Properties predicted by machine learning for real and hypothetical materials (not calculations).

Task: estimate the ML-r2SCAN+rVV10 result for non-crystalline B0.48Si0.36Ca0.09Ge0.07O1.67 (remark: a learned potential made the glass).
Answer: density (d) 2.30 g/cm^3

Q: What does ML-r²SCAN give for non-crystalline TaTiYOxNy (Ta:Ti:Y = 44:39:17, O:N = 95:5) (remark: a learned potential made the glass)?
A: The formation energy per atom is -2.84 eV/atom.

Task: estimate the ML model of a dielectric-dependent hybrid with spin–orbit coupling result for the LaAlxSc1−xO3 (x = 0.25)/YInO3 interface (substrate: Ba0.5Sr0.5TiO3(001)) (remark: this method failed a lab check).
Answer: band offset CBM(YInO3) − CBM(LaAl0.25Sc0.75O3) -1.36 eV

Task: estimate the ML-r2SCAN+rVV10 result for cubic YNiSb(100) on a cubic Ag3PO4(100) substrate (remark: this method failed a lab check).
Answer: interface separation energy 2.30 J/m2